Approximate values from a learned model for possibly hypothetical materials (not first-principles results)

When Ir2Te4O11 (#96) is calculated with ML-r²SCAN, the single-crystal elastic constant C66 is 36.0 GPa.
When Cu5AuMg4 (#123) is calculated with ML-r²SCAN, the luminous transmittance T_lum for a 10 nm thin film is 36.2 %.
We ran ML-r2SCAN+rVV10 on RbTi10O3N8 (#166) and found that its DFT+SOC formation energy is -2.19 eV per atom.
We ran ML-r²SCAN on a neutral barium vacancy (V_Ba) in Ba3TaFeSe3 (#221) and found that its change in total cell magnetization due to one vacancy is 0.008 μB.
We ran ML-r2SCAN+rVV10 on K3La3HfO8 (#166) and found that its me* along c is 1.21 m0.
When Cs3Nb2AsO11 (#160) is calculated with ML-r2SCAN+rVV10 shifted to the HSE06 gap, the direct absorption edge (α = 10 μm⁻¹) is 5.25 eV.
We ran ML-r2SCAN+U on Na2Mn3V2O8(CO3) (#176) (300 K) and found that its percentage contribution of tunneling to thermal conductivity is 23.2.
We ran ML-r2SCAN+rVV10 on C9H6O2 (#2) and found that its net spin moment is 0.000 Bohr magnetons per atom.
When RbCu2MnS4 (#40) is calculated with ML-r²SCAN, the ΔE(VB1–VB2) is 0.008 eV.
We ran ML-r2SCAN+U on Cu2GeO3 (#2) and found that its TD is 355 K.
When Im-3m V(100) on Pa-3 SrN2O6(111) is calculated with ML-r2SCAN+rVV10, the interface dipole is -0.99 eV.
When Ba4Nb2TeO12 (#160) is calculated with ML-r²SCAN, the predicted min. direct gap (incl. SOC) is 3.44 eV.
We ran ML-r²SCAN on Al4Zn2Ag7Au (#123) and found that its Poisson ratio is 0.392.
When Pb on Bi's site in Cs3Bi2Br9 (P-3m1) (in the growth that favours it most) is calculated with ML-r2SCAN+rVV10 with HSE06 band edges (remark: further charges may be stable), the formation energy at the VBM for charge state +1 is 0.42 eV.
We ran ML-r2SCAN+rVV10 shifted to the HSE06 gap on NaLaSeS (#25) and found that its coefficient of direct absorption for 589 nm light is 0.0 per μm.
When Na8Nb2Te2Se2O13 (#1) is calculated with ML-r²SCAN, the modulus of elasticity in tension is 71 GPa.
We ran ML-r2SCAN+U and HSE06 on CaCo2I2O10 (#2) and found that its vibrational frequency with the highest IR intensity is 629 cm⁻¹.
We ran ML-r2SCAN+rVV10 shifted to the HSE06 gap on Rb7K5O6 (#38) and found that its direct absorption edge (α = 1 μm⁻¹) is 2.51 eV.
We ran ML-r2SCAN+rVV10 shifted to the HSE06 gap on NaBrF6 (Pa-3) and found that its refractive index at a wavelength of 589 nm is 1.71.
We ran ML-r²SCAN on YSnPd2Cd (#44) and found that its αs (opaque sample) is 41.4 %.
When La2Au4Zn3In (#115) is calculated with ML-r²SCAN, the predicted energy gap including spin-orbit interaction is 0.00 eV.
We ran ML-r²SCAN on LaPd2Ga4 (#99) and found that its ε2 at 0.75 eV excluding the intraband (Drude) term is 54.
When the Al0.6875In0.3125As/InP0.5625As0.4375 interface on a (001) In0.3125Al0.6875As substrate is calculated with ML-HSE06 + spin-orbit coupling, the predicted band gap of the second layer is 0.92 eV.
We ran ML-r2SCAN shifted to the HSE06 gap on LuSc2O4Cl (#123) and found that its optical anisotropy Δn (589 nm) is 0.033.
We ran ML-r2SCAN+rVV10 on GaSnSb2 (#65) and found that its Pugh's ductility index (B/G) is 2.25.
We ran ML-r²SCAN on Sr2As3Pt6 (#227) and found that its reflectance at the dip is 41.2 %.
We ran ML-r²SCAN on Hf3Nb2Ir3 (#193) and found that its density of states at the Fermi level with spin-orbit coupling is 0.75 per eV per atom.
We ran ML-r²SCAN on Mg2Au2In (#127) and found that its modulus of elasticity in tension is 75 GPa.
We ran ML-r²SCAN on Sn4PdGa5 (P4/mmm) and found that its width of the hyperbolic region is 0.000 eV.
When Rb2LiPO4 (#36) (300 K) is calculated with ML-r²SCAN, the τ_median of heat-conducting phonons is 4.01 ps.
When Cs3Sn2PaO6 (P-3m1) is calculated with ML-r2SCAN shifted to the HSE06 gap, the refractive index at a wavelength of 589 nm is 2.10.
When V3AgRuF19 (Pnma) is calculated with ML-r2SCAN + spin-orbit coupling, the CB spin splitting is 0.0 meV.